Surrogate-model predictions

| formula | system | method | remark | trap depth Ec − Et (2+/4+) [eV] |
|---|---|---|---|---|
| monoclinic HfO2 | Br–La defect pair (Br_O–La_Hf) | surrogate HSE06 | shallow levels aren't counted | 5.34 |